Estimates from a network trained on simulations for known or invented materials

Crystal, Symmetry, Case, Method, Remark, Result
melt-quenched amorphous Al0.6Si0.24Sc0.16O1.219N0.268, -, -, ML-r2SCAN+rVV10, a learned potential made the glass, Young's modulus of elasticity 144 GPa
InMg2Ba5, Pbam, -, ML-DFT (r2SCAN), -, α_V/3 at room temperature 20.1 ppm/°C
Fm-3m BaF2(111)/I23 Bi12GeO20(110) heterojunction, -, -, ML-r2SCAN+rVV10 with HSE06 band edges, -, band offset VBM(BaF2) − VBM(Bi12GeO20) -2.92 eV
Ru3I2Br2Cl4F, Cmcm, -, ML-r2SCAN+rVV10, -, ΔH_f -0.66 eV per atom
Ir, Im-3m, dilute Sc impurity, ML-DFT (r2SCAN), -, heat of solution ΔH_sol from the pure element -2.56 eV
FeIr/a-ZrO2, -, -, ML-DFT (r2SCAN), a learned potential made the glass, unrelaxed work of separation 2.20 J/m²
melt-quenched amorphous Ta13As5Te26Se56, -, -, ML-r2SCAN+rVV10, a learned potential made the glass, Young's modulus of elasticity 20.0 GPa
P-3m1 TiSe2(0001) grown on Fm-3m NaH(100), -, -, ML-r2SCAN+rVV10, this method failed a lab check, W_sep 0.28 J/m²
CdCs2GeTe4 (301) surface, I-42m, -, ML-DFT (r2SCAN), -, surface energy γ 0.22 J/m²
Ni2Ge, Pnma, (210) surface, ML-RPBE, -, workfunction 4.71 eV
ZrScMgYO6, R3, -, ML-hybrid DFT (HSE06), -, high-frequency dielectric constant ε_∞ 3.79
CdMg2As2, Pmma, antisite arsenic on the cadmium sublattice, ML-r2SCAN with HSE06 band edges, further charges may be stable, (−/0) defect level above the top of the valence band 0.79 eV
KAsF6 (211) surface, Fm-3m, -, ML-DFT (r2SCAN), -, valence band maximum below the vacuum level 9.58 eV
Ir11Co3Al12Y2Ca2, Cmmm, -, ML-DFT (r2SCAN), -, incompressibility 151 GPa
CaNaB5O9, P21/c, substitutional fluorine on the oxygen site, ML-r2SCAN with HSE06 band edges, further charges may be stable, (0/+) defect level above the top of the valence band 5.15 eV
ZnGa2O4(001) with an Ag(111) overlayer, -, -, ML-r2SCAN+rVV10 with HSE06 band edges, -, electron Schottky barrier 1.19 eV
melt-quenched amorphous (Al2O3)0.307(SiO2)0.601(TiO2)0.092, -, -, ML-DFT (r2SCAN), a learned potential made the glass, predicted band gap (tail states included) 3.22 eV
Sn3MnPt4La2, P-4m2, -, ML-DFT (r2SCAN), -, predicted electronic band gap 0.00 eV
CdSe(10-10) covered by PdCu3, -, -, ML-r2SCAN with HSE06 band edges, this method failed a lab check, electron Schottky barrier 0.03 eV
LiYF4(112) with a Sr(111) overlayer, -, -, ML-r2SCAN+rVV10 with HSE06 band edges, -, electron Schottky barrier 2.11 eV
"Im-3m V(100) on Fd-3m Ge(110), fit 2", -, -, ML-r2SCAN+rVV10, this method failed a lab check, W_sep 3.40 J/m²
TiSi-terminated Ti5Si3(10−11) with a Bi(0001) overlayer, -, -, ML-r2SCAN+rVV10, this method failed a lab check, W_sep 1.47 J/m²
ScNdLi2O4, R3, -, ML-DFT (r2SCAN), without LO-TO splitting, highest phonon wavenumber at q = 0 (without LO–TO splitting) 656 cm-1
NiB4O7, P3m1, -, ML-hybrid DFT (HSE06), -, ΔH_f -2.32 eV per atom